ML-HSE06 gives Rb$_{3}$Pd$_{2}$O$_{4}$ in Cmcm, orthorhombic an estimated band gap E$_{g}$ of 1.01 eV. ML-HSE06 gives TlAl$_{3}$As$_{4}$ in Pmn2$_{1}$, orthorhombic an estimated band gap E$_{g}$ of 1.55 eV. ML-HSE06 predicts that Ni$_{2}$NbO$_{5}$ in P-1, triclinic has an estimated band gap E$_{g}$ of 1.98 eV. ML-HSE06 gives PdUO$_{5}$ in C2/c, monoclinic an estimated band gap E$_{g}$ of 1.68 eV. ML-HSE06 gives Na$_{3}$Li$_{2}$AgCl$_{6}$ in C2/m, monoclinic an estimated band gap E$_{g}$ of 5.02 eV. ML-G0W0 with spin-orbit coupling gives AgCrTiS$_{4}$ in P2, monoclinic an estimated band gap E$_{g}$ of 0.97 eV. ML-G0W0 with spin-orbit coupling predicts that Ca$_{2}$AsSe$_{5}$ in P3$_{1}$12, trigonal has an estimated band gap E$_{g}$ of 1.35 eV. an ML model of an optimally tuned hybrid predicts that SrAgCrSe$_{3}$ in P2$_{1}$/m, monoclinic has an estimated band gap E$_{g}$ of 1.23 eV.